| crystal | symmetry | system | method | remark | result |
|---|---|---|---|---|---|
| Mo7BaO9 | P4/mmm | migration of the O vacancy, path: the easiest | ML-r2SCAN on a learned potential's paths | - | migration energy ΔE_m 1.87 eV |
| Bi2CaO4 | C2/m | - | ML-r²SCAN | - | conduction-band effective mass 0.46 m₀ |
| Pt8Na | C2/m | - | ML-r²SCAN | - | bulk modulus B 218 GPa |
| YNa3Sb2Te6 | C2/m | - | ML-r2SCAN+rVV10 | - | effective mass of a hole (m*_h) 0.57 m₀ |
| amorphous Si0.55Sc0.45O1.57N0.137 | - | - | ML-r²SCAN | a learned potential made the glass | formation energy per atom (ΔE_f) -3.07 eV per atom |
| calcium metaborate (CaB2O4) | Cmcm | (001) slab | ML-r²SCAN | - | surface energy 0.58 J/m² |
| Cr2Ga2NaO4 | P-3m1 | - | ML-r2SCAN+rVV10 | - | estimated E_gap 0.00 eV |
| NaCaCd4Tl4Si5O24As | C2 | neutral V_O center, under oxygen-rich conditions | ML-r2SCAN+U | - | formation energy 1.41 eV |